Compound & Functional & Remark & Energy of formation from the elements [eV/atom] \\
\hline
amorphous B$_{19}$Fe$_{76}$Ni$_5$ & ML-DFT (r2SCAN) & a learned potential made the glass & 0.0 \\